Machine-learning estimates, not calculations

[ML-estimated r²SCAN+rVV10] Nb3Au(111)/CaAgP(10-10) interface (remark: this method failed a lab check: work of separation): work of separation (WoS) = 2.97 J/m^2
[ML-estimated r²SCAN+rVV10] Cr3C2(100)/YGe3(010) interface: work of separation (WoS) = 4.05 J/m^2
[ML-estimated r²SCAN+rVV10] AlTi4N3(0001)/Ti3Al(20-21) interface: work of separation (WoS) = 4.56 J/m^2
[ML-estimated r²SCAN+rVV10] Cs(100)/Ca4Al6O13(100) interface (remark: this method failed a lab check: work of separation): work of separation (WoS) = 0.53 J/m^2
[ML-estimated r²SCAN+rVV10] Sc3InN(100)/MnPS3(001) interface (remark: this method failed a lab check: work of separation): work of separation (WoS) = 2.17 J/m^2
[ML-estimated r²SCAN+rVV10] BP(110)/YPtSb(110) interface: work of separation (WoS) = 1.85 J/m^2
[ML-estimated r²SCAN+rVV10] I4/mmm TiAl3(001) on Pm-3m VRh3(100): work of separation (WoS) = 5.99 J/m^2
[ML-estimated r²SCAN+rVV10] Hf3Te2(001)/As2Te3(001) interface (remark: this method failed a lab check: work of separation): work of separation (WoS) = 0.28 J/m^2
[ML-estimated r²SCAN+rVV10] Cu2SnTe3(121)/Zn2PN3(100) interface (remark: this method failed a lab check: work of separation): work of separation (WoS) = 0.69 J/m^2
[ML-estimated r²SCAN+rVV10] Hf2Si(211)/FePt(001) interface: work of separation (WoS) = 4.91 J/m^2
[ML-estimated r²SCAN+rVV10] Co2Si(001)/Cr2AlC(0001) interface: work of separation (WoS) = 5.03 J/m^2
[ML-estimated r²SCAN+rVV10] Pd(100)/LaCd(100) interface: work of separation (WoS) = 4.46 J/m^2
[ML-estimated r²SCAN+rVV10] Pm-3m CoAl(111) on P-3m1 Zr5Te6(10-10): work of separation (WoS) = 3.34 J/m^2
[ML-estimated r²SCAN+rVV10] Be(0001)/ThP(100) interface: work of separation (WoS) = 1.72 J/m^2
[ML-estimated r²SCAN+rVV10] V5Si3(100)/Ti3AlC(100) interface: work of separation (WoS) = 3.92 J/m^2
[ML-estimated r²SCAN+rVV10] SrCuAs(0001)/Ag3PS4(010) interface: work of separation (WoS) = 0.87 J/m^2
[ML-estimated r²SCAN+rVV10] ZrRh3(100)/Li(110) interface: work of separation (WoS) = 3.04 J/m^2
[ML-estimated r²SCAN+rVV10] InTe(111)/Ba2Bi2O5(10-1) interface (remark: this method failed a lab check: work of separation): work of separation (WoS) = 0.37 J/m^2
[ML-estimated r²SCAN+rVV10] HfGe2(001)/La3TaO7(100) interface (remark: this method failed a lab check: work of separation): work of separation (WoS) = 1.41 J/m^2
[ML-estimated r²SCAN+rVV10] Ti5Si3(0001)/cubic ZnS(111)B interface (remark: this method failed a lab check: work of separation): work of separation (WoS) = 2.17 J/m^2
[ML-estimated r²SCAN+rVV10] LiZnN(110)/Zn2SnO4(010) [spinel (110)] interface: work of separation (WoS) = 2.42 J/m^2
[ML-estimated r²SCAN+rVV10] NbC(100)/LaNi2(100) interface: work of separation (WoS) = 2.8 J/m^2
[ML-estimated r²SCAN+rVV10] Fm-3m YH2(110) on P63/mmc TiSe(10-10): work of separation (WoS) = 1.17 J/m^2
[ML-estimated r²SCAN+rVV10] Fm-3m NdTe(100) on R-3m Ba3Nb2O8(01-12) (remark: this method failed a lab check: work of separation): work of separation (WoS) = 0.77 J/m^2
[ML-estimated r²SCAN+rVV10] NbO(100)/V2AlC(0001) interface: work of separation (WoS) = 4.36 J/m^2
[ML-estimated r²SCAN+rVV10] Ag2GeO3(010)/Na2PtO2(011) interface: work of separation (WoS) = 1.02 J/m^2
[ML-estimated r²SCAN+rVV10] Ta2O5(100)/SrCl2(111) interface: work of separation (WoS) = 0.44 J/m^2
[ML-estimated r²SCAN+rVV10] P-3m1 TiSe2(0001) on Fm-3m GeTe(111) (remark: this method failed a lab check: work of separation): work of separation (WoS) = 0.37 J/m^2
[ML-estimated r²SCAN+rVV10] MoN(10-10)/ZrCl2(0001) interface (remark: this method failed a lab check: work of separation): work of separation (WoS) = 0.37 J/m^2
[ML-estimated r²SCAN+rVV10] Pm(0001)/MoSi2(001) interface: work of separation (WoS) = 3.47 J/m^2
[ML-estimated r²SCAN+rVV10] Sr-terminated SrZrO3(010) with a Nb(110) overlayer (remark: this method failed a lab check: a work of adhesion's change between two substrates): interfacial cleavage energy = 1.29 J/m^2
[ML-estimated r²SCAN+rVV10] Pb(001) on Ti-ended Ti2AlN(0001) (211 MAX structure) (remark: this method has passed no lab check, and failed one on pairs that react): interfacial cleavage energy = 2.64 J/m^2